Machine-learning estimates (not calculations)

We ran ML-r2SCAN+rVV10 with HSE06 band edges on a film of NaRhO₂(0001) [R3̄m] on zinc diphosphide (001) [P4₃2₁2] and found that its VBO (NaRhO₂ relative to ZnP₂) is 0.4 eV.

We ran ML-r2SCAN+rVV10 with HSE06 band edges on a film of praseodymium scandate (101) [Pnma] on Bi₂OS₂(001) [P4/nmm] (remark: 4f levels left out) and found that its VBO (PrScO₃ relative to Bi₂OS₂) is -1.7 eV.

When a film of Ca₃BiN(110) [Pm3̄m] on cadmium fluoride (110) [Fm3̄m], lattice match 2 is calculated with ML-r2SCAN+rVV10 with HSE06 band edges, the VBO (Ca₃BiN relative to CdF₂) is 5.4 eV.

We ran ML-r2SCAN+rVV10 with HSE06 band edges on Fm-3m LiBr(100) on Fm-3m CsF(100) and found that its VBO (LiBr relative to CsF) is 1.2 eV.